CuGe3As7N18 [P-3m1, trigonal], vacancy on the nitrogen sublattice (V_N) by ML-DD-RSH-CAM (remark: further charges may be stable) => (0/1+) level relative to the valence band maximum 1.63 eV
WO3 [P21/c], Cl on O's site by ML-r2SCAN with HSE06 band edges (remark: further charges may be stable) => (0/1+) level relative to the valence band maximum 2.96 eV
CuBSe2 [I-42d], Ti on Cu's site by ML-HSE06 (remark: further charges may be stable) => (0/1+) level relative to the valence band maximum 1.32 eV
Pd3Cs2Se4 [Fddd, orthorhombic], substitutional barium impurity at the cesium site (Ba_Cs) by ML-HSE06 (remark: further charges may be stable) => (0/1+) level relative to the valence band maximum 1.57 eV